Neural-network predictions for materials that may not exist

Calculations on InMgCl3 (Pnma) with ML-r²SCAN yield a ΔHf of -1.68 eV atom⁻¹. Calculations on CaFeMo3HO8 (P4mm) with ML-r2SCAN+U yield a ΔHf of -2.03 eV atom⁻¹. With ML-r²SCAN, we obtain for AgGa2Mg3Ge6 (R3m) a ΔHf of -0.03 eV atom⁻¹. With ML-r2SCAN+rVV10, we obtain for AuPb6ZrBa2S8 (I-4) a ΔHf of -1.05 eV atom⁻¹. Calculations on Al3Mg (I4/mmm) with ML-r²SCAN yield a ΔHf of 0.04 eV atom⁻¹. With ML-r2SCAN+rVV10, we obtain for LaYTe3 (C2/c) a ΔHf of -1.71 eV atom⁻¹. Calculations on TaScSm2O7 (Imma) with ML-HSE yield a ΔHf of -3.53 eV atom⁻¹. With ML-r2SCANh, we obtain for Sr9Zr4TiO19 (F222) a ΔHf of -3.40 eV atom⁻¹. Calculations on BiCs3Te3 (C2/c) with ML-r2SCAN+rVV10 yield a ΔHf of -0.97 eV atom⁻¹. With ML-r²SCAN, we obtain for Cr4GaZnS8 (F-43m) a ΔHf of -0.99 eV atom⁻¹. With ML-r2SCAN+rVV10, we obtain for Pb6Sn2Sc3Mg5Sr3 (C2/m) a ΔHf of -0.52 eV atom⁻¹. Calculations on Ta3SeS3 (P21/m) with ML-r²SCAN yield a ΔHf of -1.05 eV atom⁻¹. With ML-r²SCAN, we obtain for In4Ga2Mg5 (Pbam) a ΔHf of -0.10 eV atom⁻¹. Calculations on Ta8IrSi3 (P4/nnc) with ML-r²SCAN yield a ΔHf of -0.54 eV atom⁻¹. With ML-r²SCAN, we obtain for Co18Fe2Al3Mn (I4/m) a ΔHf of -0.12 eV atom⁻¹. With ML-r2SCAN+rVV10, we obtain for V2MnTa4Se9S6 (C2/m) a ΔHf of -0.96 eV atom⁻¹.